Task: estimate the ML-r²SCAN with HSE06 band edges result for P substituting for As in magnesium arsenide MgAs2 in I4122, No. 98 (at the chemical potential limit most favorable to the defect) (remark: further charges may be stable).
Answer: defect formation enthalpy with the Fermi energy at midgap 0.1 eV

Task: estimate the ML model of the study of a defect (r²SCAN+rVV10, against HSE06's band edges) result for F substituting for Se in gallium selenide Ga7Se10 in R32, No. 155 (remark: further charges may be stable).
Answer: E_form (mid-gap Fermi level, growth conditions favoring the defect) 1.2 eV

Task: estimate the ML-r²SCAN+rVV10 with HSE06 band edges result for a Te-on-Mg antisite defect in Mg4SeTe3 in Pmn21, No. 31 (at the chemical potential limit most favorable to the defect) (remark: further charges may be stable).
Answer: defect formation enthalpy with the Fermi energy at midgap 1.8 eV

Task: estimate the ML-r²SCAN with HSE06 band edges result for F substituting for Se in TiOSe in P213, No. 198 (at the chemical potential limit most favorable to the defect) (remark: further charges may be stable).
Answer: defect formation enthalpy with the Fermi energy at midgap 0.4 eV

Q: What does an ML model of the study of a defect (r²SCAN, against HSE06's band edges) give for a Cl interstitial in zinc magnesium telluride ZnMg3Te4 in Pmn21, No. 31 (remark: further charges may be stable)?
A: The E_form (mid-gap Fermi level, growth conditions favoring the defect) is 1.6 eV.

Q: What does ML-r²SCAN with HSE06 band edges give for Cu vacancy in CuHg2BSe4 in I-4 (in the growth that favours it most) (remark: further charges may be stable)?
A: The defect formation enthalpy with the Fermi energy at midgap is 0.2 eV.

Q: What does an ML model of the study of a defect (r²SCAN+rVV10, against HSE06's band edges) give for an Au interstitial in titanium trisulfide in P21/m, No. 11 (remark: further charges may be stable)?
A: The E_form (mid-gap Fermi level, growth conditions favoring the defect) is 1.8 eV.

Task: estimate the ML-r²SCAN with HSE06 band edges result for a vacant Mg site in Ba4MgGe2N6 in Fddd, No. 70 (at the chemical potential limit most favorable to the defect) (remark: further charges may be stable).
Answer: defect formation enthalpy with the Fermi energy at midgap 3.1 eV

Task: estimate the ML-r²SCAN with HSE06 band edges result for Fe on Mg's site in MgMoO4 in C2/m (in the growth that favours it most) (remark: further charges may be stable).
Answer: defect formation enthalpy with the Fermi energy at midgap 0.0 eV

Task: estimate the ML-r²SCAN with HSE06 band edges result for Fe on In's site in InAl2As3 in Cc (in the growth that favours it most) (remark: further charges may be stable).
Answer: defect formation enthalpy with the Fermi energy at midgap 1.1 eV

Task: estimate the ML-r²SCAN with HSE06 band edges result for O on Ge's site in Ba2GeO3 in P21/c (in the growth that favours it most) (remark: further charges may be stable).
Answer: defect formation enthalpy with the Fermi energy at midgap 2.5 eV

Q: What does an ML model of the study of a defect (r²SCAN, against HSE06's band edges, with one trapped carrier's self-interaction removed) give for a Mg interstitial in Al4Si3O12 in I-42d, No. 122 (remark: further charges may be stable)?
A: The E_form (mid-gap Fermi level, growth conditions favoring the defect) is 1.6 eV.

Q: What does ML-r²SCAN with HSE06 band edges give for a vacant Hf site in hafnium selenide Hf2Se5 in Pbcn, No. 60 (at the chemical potential limit most favorable to the defect) (remark: further charges may be stable)?
A: The defect formation enthalpy with the Fermi energy at midgap is 1.4 eV.

Task: estimate the ML model of the study of a defect (r²SCAN+rVV10, against HSE06's band edges) result for Sb substituting for Te in magnesium telluride in P63/mmc, No. 194 (remark: further charges may be stable).
Answer: E_form (mid-gap Fermi level, growth conditions favoring the defect) 0.7 eV

Task: estimate the ML-r²SCAN+rVV10 with HSE06 band edges result for a Co interstitial in copper hafnium telluride Cu2HfTe3 in C2/m, No. 12 (at the chemical potential limit most favorable to the defect) (remark: further charges may be stable).
Answer: defect formation enthalpy with the Fermi energy at midgap 1.5 eV

Q: What does ML-r²SCAN with HSE06 band edges give for Cd vacancy in MgCd7O8 in P4332 (in the growth that favours it most) (remark: further charges may be stable)?
A: The defect formation enthalpy with the Fermi energy at midgap is 4.1 eV.

Q: What does an ML model of the study of a defect (r²SCAN, against HSE06's band edges) give for an Ag interstitial in magnesia in P63mc, No. 186 (remark: further charges may be stable)?
A: The E_form (mid-gap Fermi level, growth conditions favoring the defect) is 4.5 eV.

Q: What does ML-r²SCAN with HSE06 band edges give for interstitial H in Mg2ZnO3 in Cmc21 (in the growth that favours it most) (remark: further charges may be stable)?
A: The defect formation enthalpy with the Fermi energy at midgap is 0.8 eV.

Q: What does ML-r²SCAN with HSE06 band edges give for a Hg-on-Zn antisite defect in mercury zinc sulfide HgZnS2 in P-4m2, No. 115 (at the chemical potential limit most favorable to the defect) (remark: further charges may be stable)?
A: The defect formation enthalpy with the Fermi energy at midgap is 0.1 eV.

Q: What does ML-r²SCAN with HSE06 band edges give for Al on As's site in Zn2Ge2AsP3 in C2 (in the growth that favours it most) (remark: further charges may be stable)?
A: The defect formation enthalpy with the Fermi energy at midgap is 2.1 eV.

Task: estimate the ML-r²SCAN+rVV10 with HSE06 band edges result for Rh substituting for Cd in Cd4TeSe3 in P-43m, No. 215 (at the chemical potential limit most favorable to the defect) (remark: further charges may be stable).
Answer: defect formation enthalpy with the Fermi energy at midgap 1.6 eV

Q: What does ML-r²SCAN with HSE06 band edges give for a vanadium-on-La antisite defect in lanthanum vanadium oxide LaV3O9 in Pnma, No. 62 (at the chemical potential limit most favorable to the defect) (remark: further charges may be stable)?
A: The defect formation enthalpy with the Fermi energy at midgap is 1.7 eV.

Task: estimate the ML-r²SCAN with HSE06 band edges result for N substituting for S in Ag3Cu3P2S8 in P1, No. 1 (at the chemical potential limit most favorable to the defect) (remark: further charges may be stable).
Answer: defect formation enthalpy with the Fermi energy at midgap 1.5 eV

Task: estimate the ML-r²SCAN with HSE06 band edges result for a vacant B site in Cu2BGeTeSe3 in Cm, No. 8 (at the chemical potential limit most favorable to the defect) (remark: further charges may be stable).
Answer: defect formation enthalpy with the Fermi energy at midgap 0.7 eV

Q: What does ML-r²SCAN with HSE06 band edges give for Sn substituting for N in Zr15WO9N16 in R3, No. 146 (at the chemical potential limit most favorable to the defect) (remark: further charges may be stable)?
A: The defect formation enthalpy with the Fermi energy at midgap is 4.3 eV.

Task: estimate the ML-r²SCAN with HSE06 band edges result for Cu substituting for Ga in Ga8SbAs7 in F-43m, No. 216 (at the chemical potential limit most favorable to the defect) (remark: further charges may be stable).
Answer: defect formation enthalpy with the Fermi energy at midgap 0.9 eV

Task: estimate the ML-r²SCAN with HSE06 band edges result for a Hf-on-Pt antisite defect in hafnium platinum oxide Hf3PtO8 in I-42m, No. 121 (at the chemical potential limit most favorable to the defect) (remark: further charges may be stable).
Answer: defect formation enthalpy with the Fermi energy at midgap 0.1 eV

Q: What does an ML model of the study of a defect (r²SCAN, against HSE06's band edges) give for B on Ta's site in Li2TaNbO6 in R3 (remark: further charges may be stable)?
A: The E_form (mid-gap Fermi level, growth conditions favoring the defect) is 2.4 eV.

Q: What does ML-r²SCAN with HSE06 band edges give for interstitial H in BaSi6N8 in Imm2 (in the growth that favours it most) (remark: further charges may be stable)?
A: The defect formation enthalpy with the Fermi energy at midgap is 1.3 eV.

Q: What does ML-r²SCAN with HSE06 band edges give for Br substituting for S in sodium copper sulfide Na2Cu4S3 in C2/m, No. 12 (at the chemical potential limit most favorable to the defect) (remark: further charges may be stable)?
A: The defect formation enthalpy with the Fermi energy at midgap is 1.5 eV.

Task: estimate the ML-r²SCAN with HSE06 band edges result for Sn substituting for Sb in vanadium ruthenium antimonide VRuSb in F-43m, No. 216 (at the chemical potential limit most favorable to the defect) (remark: further charges may be stable).
Answer: defect formation enthalpy with the Fermi energy at midgap 0.5 eV

Task: estimate the ML-r²SCAN+rVV10 with HSE06 band edges result for a Ga-on-Cu antisite defect in copper gallium selenide CuGa5Se4 in I-4, No. 82 (at the chemical potential limit most favorable to the defect) (remark: further charges may be stable).
Answer: defect formation enthalpy with the Fermi energy at midgap 0.7 eV